Estimates, from a fitted model

Columns: ML-estimated characteristic Debye temperature [K]; ML-estimated volume per atom V₀ [Å³ per atom]; ML-estimated melting point [K]; ML-estimated bulk modulus [GPa]
La3(Si3Ru4)2, 380 16.84 2000 154
NbAl0.1Sn0.9Ir, 310 19.28 1900 173
Cd2CoRh5Si2, 320 14.21 1500 182
ZnH3N, 360 10.06 480 21.3
VSPd (space group P63/mmc, hexagonal), 290 14.67 1400 127
GaCMo, 480 12.73 1700 166
Sr3Al6Bi3Pt9W2, 200 19.58 1500 130
Zr0.06Hf0.94S3, 260 20.4 1600 46.3
Eu3C4, 280 17.61 1500 64
CoSbTe, 330 20.6 1300 99
LaNi13, 400 12.41 1600 161
YFePO, 420 14.78 1900 115
Ca3Si0.4Ge0.6O (space group Imma), 430 21.3 1800 67
HfSnB, 340 16.22 2100 138
K6Ca9MgCo6O22, 410 14.57 1600 84
Sr0.9Ba0.1Ta4O8, 420 12.59 2200 178
MoCoGa, 390 13.56 1500 188
LaRh4P12, 510 15.72 1700 162
Dy3As, 220 26.9 1800 59
BeCuSb2, 280 20.5 960 71
Sm6O, 190 28.3 1500 52
LiAsNi, 310 14.09 1100 77
Sr2CuTe0.3Mo0.7O6, 390 12.48 1700 128
NiMn3CoO6 (space group R-3c, rhombohedral), 470 10.31 1700 166
Ir0.522Br0.058Rh0.36Se2 (space group Pa-3, cubic), 240 19.01 1400 111
TmCu4Au, 270 14.60 1400 134
Eu3Fe2O6, 360 13.30 1800 130
Mg0.25Pt0.75Pd1.25Sb, 190 17.57 1300 142
Mg4Pd7Sn6, 250 18.48 1300 101
YPtAs, 260 19.89 1900 121
NaSrCoN2, 320 16.52 1200 59
Ce3Pd4Ge6, 270 19.43 1400 104